Machine-learning estimates, not calculations

With ML-predicted r2SCAN, we obtain for Ru migration by the interstitial mechanism in GaN (space group P63mc) (wurtzite, charge +4) a migration enthalpy of 2.09 eV.
With estimated HSE06, we obtain for Cu substituting for Si with As occupying one Si site as its nearest neighbour in α-quartz SiO2 (space group P3221) a stabilization energy of the pair in As_Si(0) + Cu_Si(-2) → As_Si–Cu_Si(-2) of 2.47 eV.
With ML-predicted HSE06 hybrid DFT, we obtain for a complex of a substitutional nitrogen dopant and a substitutional vanadium dopant in cubic diamond (C) a complex binding energy (isolated defects minus complex) for (N_C–vanadium_C)^0 formed from N_C^0 + vanadium_C^0 of 3.2 eV.
Calculations on the Be_Si-In_Si complex in Si-I with ML-predicted HSE06 yield a binding energy (positive if they attract) (Fermi level at mid-gap) of 0.01 eV.
Calculations on a complex of substitutional La on the Cu sublattice and a Fe_i interstitial in Cu2O (space group Pn-3m) with ML-predicted HSE06 yield a charge-conserving binding energy for La_Cu(0) + Fe_i(+1) → La_Cu–Fe_i(+1) of 0.34 eV.
With estimated HSE06, we obtain for the first-neighbour pair formed by a single Hf atom replacing B and W substituting for B in cubic BAs (space group F-43m) a binding energy (positive if they attract) (Fermi level at the conduction band's bottom) of 0.4 eV.
With ML-estimated HSE06, we obtain for the nearest-neighbour configuration of In occupying one Ga site and the Ni_i defect in β-Ga2O3 a pair binding energy (In_Ga(0) + Ni_i(+1) → In_Ga–Ni_i(+1)) of 0 eV.
Calculations on the +1 state of Bi on interstitial sites in ZnTe (zinc-blende) with surrogate r2SCAN yield a long-range migration barrier of 1.06 eV.